ML-r²SCAN predicts that Sc3Mn6Ge4Au4 [No. 69] has a single-crystal elastic constant C11 of 154 GPa.
ML-r²SCAN predicts that Hf5AuAl4 [No. 123] has a single-crystal elastic constant C11 of 190 GPa.
ML-r²SCAN+rVV10 gives Pd2Te3Ge [C2/m] a single-crystal elastic constant C11 of 71 GPa.
ML-r²SCAN gives Zr2RhNi [No. 123] a single-crystal elastic constant C11 of 197 GPa.
ML-r²SCAN gives Hf9Mn2Ga4N4 [No. 33] a single-crystal elastic constant C11 of 293 GPa.
ML-r²SCAN+U gives Hg3Mn2GeO9 [No. 194] a single-crystal elastic constant C11 of 280 GPa.
ML-r²SCAN predicts that Ba2IrIn3Al4 [No. 115] has a single-crystal elastic constant C11 of 86 GPa.
ML-r²SCAN predicts that MnPdPt2 [No. 123] has a single-crystal elastic constant C11 of 270 GPa.
ML-r²SCAN predicts that ZrTi2Si2Ge2PdC3 [No. 6] has a single-crystal elastic constant C11 of 284 GPa.
ML-r²SCAN predicts that La3Be3Co4Ir [No. 65] has a single-crystal elastic constant C11 of 135 GPa.
ML-r²SCAN gives Y3Au4Ge2 [No. 65] a single-crystal elastic constant C11 of 155 GPa.
ML-r²SCAN gives ScSi5Ga [P4/mmm] a single-crystal elastic constant C11 of 160 GPa.
ML-r²SCAN gives Hf2Ni2Si3 [No. 63] a single-crystal elastic constant C11 of 293 GPa.
ML-r²SCAN+rVV10 gives Y8Ge3Bi3S2 [No. 166] a single-crystal elastic constant C11 of 135 GPa.
ML-r²SCAN predicts that La2Co2Ir2RhAl [P-4m2] has a single-crystal elastic constant C11 of 188 GPa.
ML-r²SCAN+U gives BaAlIrO5 [No. 11] a single-crystal elastic constant C11 of 168 GPa.